Estimates, from a fitted model

Columns: ML-estimated dielectric constant; ML-estimated Debye temperature [K]; ML-estimated atomic volume [Å³]; ML-estimated indentation hardness [GPa]; ML-estimated band gap [eV]
Zn1.02Sn0.98O2, 13.4 283 15.33 3.41 2.34
CoNb2O8Zr, 24.6 496 11.59 9.0 2.31
HoO6PTi, 15.1 516 11.81 8.0 3.64
Cd10O21Ti3Zn5, 19.4 367 12.27 5.9 2.81
Cd0.98Zn0.02As2, 17.1 214 25.0 3.09 1.01
Ba2YbNb0.5Ta0.5Ce0.018O6.04, 32.3 387 14.79 8.4 3.96
TmGeTaO6, 18.5 460 11.65 8.6 4.42
Ba5Eu8Mn4O21, 20.7 337 14.82 7.2 2.18
Lu3O4S3Sb, 16.8 290 16.76 5.7 2.21
O13Yb2Zn2Zr4, 19.9 462 12.30 11.3 3.61
GeMoO6Sr, 14.4 405 13.31 5.2 3.27
Bi2Cl9Rb3, 12.4 157 32.0 0.57 3.02
Li2CaV4O12, 8.9 422 13.24 4.45 2.84
BiCr6SbSe2Te10, 28.0 199 25.5 2.02 0.25
As2O9SrV2, 9.6 411 13.38 5.4 1.89
Ba0.25Ca0.75O, 17.1 482 15.69 6.0 5.49